At the ML-r²SCAN and r²SCAN+rVV10 level, AlAgSiSe₄ (I4̄, No. 82) shows a static dielectric constant of 8.4. According to an ML model of the study of a defect (r²SCAN, against HSE06's band edges), interstitial H in CuBe2AlTe4 (Pmn21) (remark: further charges may be stable) has a defect's formation energy in mid-gap, under the growth that favours it of 1.31 eV.